A fitted model's guesses for real and hypothetical materials:

crystalline AlMo on a-HfO2 / ML-r²SCAN (remark: a learned potential made the glass) / unrelaxed interfacial separation energy per unit area 2.4 J m-2